Machine-learning estimates for possibly hypothetical materials (not calculations)

Zr2WRu5P2 (311) surface (#127) by ML-r²SCAN → workfunction 4.28 eV
La2N (10-17) surface (#166) by ML-r2SCAN+rVV10 → workfunction 2.67 eV